Machine-learning estimates, not calculations

| Crystal | Functional | Remark | Work of separation [J/m²] |
|---|---|---|---|
| Pm-3m NdCd (111) covered by Fm-3m NiSi$_{2}$ (110) | ML-predicted r2SCAN+rVV10 | - | 2.42 |
| Im-3m Na (110) covered by Pnma Ni$_{2}$Si (100) | ML-predicted r2SCAN+rVV10 | - | 1.73 |
| I4$_{1}$/amd Mo$_{2}$N (001) covered by Pm-3m RuAl (100) | ML-predicted r2SCAN+rVV10 | - | 6.04 |
| P-4m2 HgCdTe$_{2}$ (100) [zincblende (110)] covered by P6$_{3}$/mmc Mg (10-10) | ML-predicted r2SCAN+rVV10 | this method failed a lab check: work of separation | 1.14 |